Surrogate-model predictions

## alpha-Al2O3 [R-3c], In on Al's site next to La on Al's site
surrogate hybrid DFT (HSE06) results
binding energy (positive if they attract) (In_Al(0) + La_Al(0) → In_Al–La_Al(0)): 0.12 eV